Properties predicted by machine learning for real and hypothetical materials:

ML-r2SCAN run on film of Lu on 3C-SiC(100) finished: interface energy = 0.7 J/m2
ML-r2SCAN run on amorphous In60Si21Sn19 oxide (remark: a learned potential made the glass) finished: low-frequency dielectric constant = 13
ML-r²SCAN with HSE06's shift run on amorphous Si43Al36B14P7 oxide (remark: a learned potential made the glass; this method failed a lab check) finished: predicted optical gap E_opt from Tauc extrapolation = 6.8 eV
ML-r²SCAN+rVV10 run on single-layer GaSe in contact with RuO2(110) finished: unrelaxed interfacial cleavage energy = 0.4 J/m2
ML-r2SCAN run on Ca2Pd6Te (No. 12), neutral vacant Pd site (Va_Pd), in the palladium-rich limit finished: defect formation energy = 0.5 eV
ML-r²SCAN+rVV10 run on Zn2HgSeSO (No. 36) finished: predicted energy band gap = 0.7 eV
ML-r²SCAN+rVV10 with HSE06 band edges run on Ag(111) on BaF2(110) (fluorite structure) finished: n-type Schottky barrier = 4.2 eV
ML-r²SCAN+D3 run on amorphous germanium-antimony-selenium-sulfur (7 at.% Ge, 12 at.% Sb, 66 at.% Se and 15 at.% S) (remark: a learned potential made the glass) finished: formation energy per atom = 0.0 eV per atom
ML-r²SCAN+rVV10 run on Ca3TeSe2 (No. 59), (001) facet finished: specific surface energy = 0.5 J/m2
ML-r2SCAN run on Cs3NaPb2Bi9 (No. 164) finished: predicted energy band gap = 0.0 eV
ML-r2SCAN run on Zr3Sc6In2Ga3Rh17 (No. 148) finished: predicted energy band gap = 0.0 eV
ML-r2SCAN run on Sc8La9PtB36 (No. 166), (10-11) facet finished: specific surface energy = 1.9 J/m2
ML-r2SCAN run on Y4COS2 (P2/m) finished: shear modulus of elasticity = 77 GPa
ML-r²SCAN with HSE06 band edges run on film of PtCoO2 on Si(111) (remark: this method failed a lab check) finished: n-type Schottky barrier = 0.2 eV
ML-r²SCAN+rVV10 run on amorphous germanium-tellurium-selenium (5 at.% Ge, 33 at.% Te and 62 at.% Se) (remark: a learned potential made the glass) finished: mass density ρm = 4.8 g/cm^3
ML-r2SCAN run on Pt2AgIn (No. 123) finished: plasma frequency ωp = 5.9 eV
ML-r²SCAN+rVV10 run on HGeAl3As4 (No. 8) finished: formation energy from the elements = -0.3 eV per atom
ML-r2SCAN run on CsLuCdTe3 (Cmcm) finished: predicted energy band gap = 1.9 eV
ML-r2SCAN run on RaHfSi3O9 (No. 188) finished: directionally averaged lattice thermal conductivity κl at room temperature for a monoisotopic composition (Peierls–Boltzmann equation, r2SCAN) = 2.8 W/(m K)
ML-r2SCAN run on a-Ge-Sr-Al-La-O (cation ratio Ge:Sr:Al:La = 59:20:12:9) (remark: a learned potential made the glass) finished: formation energy per atom = -2.6 eV per atom
ML-r²SCAN+rVV10 run on P63mc PbI2(0001) [4H polytype] on P63mc ZnS(0001)B [4H polytype], fit 2 (remark: this method failed a lab check) finished: work of separation per unit area = 0.2 J/m2
ML-HSE06 + spin-orbit coupling run on MgS0.625Se0.125Te0.25/InP (substrate: InAs0.6875P0.3125(001)) (remark: this method failed a lab check) finished: VBO (MgS0.625Se0.125Te0.25 − InP) = -0.8 eV
ML-r2SCAN run on Cu3SnO4 (No. 8) (remark: without LO-TO splitting) finished: highest optical phonon frequency at Γ = 655 1/cm
ML-PBEsol run on AuSc (No. 11) finished: electron-phonon resistivity at 300 K = 42 μΩ-cm